ML estimates for real and hypothetical materials:

B4MgO10Sc2 [P2_1/c] by ML-HSE → predicted band gap 6.3 eV
SiAs4Se8 [P-1] by ML-HSE → predicted band gap 1.7 eV
O9Pb3SSe2 [P2_1/m] by ML-HSE → predicted band gap 4.8 eV
K2MnSe6Zr2 [C2/m] by ML-HSE → predicted band gap 1.8 eV